Estimates for ideal, clean interfaces

Compound & Functional & Work of separation (WoS) [J/m²] \\
\hline
C15 LuIr$_{2}$(100) on tetragonal Sr$_{2}$Nb$_{5}$O$_{9}$(001) & ML-estimated r2SCAN+rVV10 & 2.1 \\